crystal & symmetry & theory & single-crystal elastic constant C12 [GPa] \\
\hline
ordered SrMg0.5Zn1.5Ge2 & No. 115 & ML-r2SCAN & 43 \\
ScTi2N & No. 65 & ML-r2SCAN & 70 \\
Ti(BH4)4 & No. 215 & ML-r2SCAN+rVV10 & 3 \\
Th9Nb4Hg6C5 & No. 187 & ML-r2SCAN & 74 \\
AsRhS3 & No. 8 & ML-r2SCAN & 29 \\
Ba3Al2Sb4 & C2/c & ML-r2SCAN+rVV10 & 20 \\
ScPd6Cu & No. 225 & ML-r2SCAN & 152 \\
AgZn2GaS4 & No. 121 & ML-r2SCAN & 63 \\